monoclinic Ba2CaWO6 [P2_1/c] was studied in ML-r²SCAN, where its r2SCAN electronic dielectric constant equals 4.19.